ML-r²SCAN+rVV10 gives the W (110)/C54-structured TiSi2 (001) interface (remark: this method failed a lab check) a work of separation of 4.81 J/m².